Surrogate-model predictions

- P63/mmc Ti2AlN(0001) on R-3c CaCO3(0001): estimated r2SCAN+rVV10 (remark: this method failed a lab check: work of separation) work of separation 2.29 J/m2
- P21/m MoTe2(001) on R-3m NaInSe2(01-12): estimated r2SCAN+rVV10 (remark: this method failed a lab check: work of separation) work of separation 0.2 J/m2
- α-Ti<sub>3</sub>AlC<sub>2</sub>(0001) on rhombohedral Pt<sub>3</sub>Te<sub>4</sub>(0001): estimated r2SCAN+rVV10 work of separation 2.66 J/m2
- orthorhombic Ge<sub>2</sub>ON<sub>2</sub>(100) on tetragonal barium titanate (110): estimated r2SCAN+rVV10 work of separation 3.11 J/m2
- hexagonal Ta<sub>3</sub>AlC<sub>2</sub>(0001) on cubic scandium antimonide (100): estimated r2SCAN+rVV10 work of separation 2.78 J/m2
- C-terminated Ti<sub>3</sub>AlC(001)/cerium(111) interface: estimated r2SCAN+rVV10 (remark: this method has passed no lab check, and failed one on pairs that react) work of separation 2.72 J/m2
- Fm-3m InTe(111) on I4/mmm Rb2CaH4(001): estimated r2SCAN+rVV10 (remark: this method failed a lab check: work of separation) work of separation 0.25 J/m2
- orthorhombic Ru<sub>5</sub>Si<sub>3</sub>(110) on rhombohedral LaCuO<sub>3</sub>(11-20): estimated r2SCAN+rVV10 work of separation 3.12 J/m2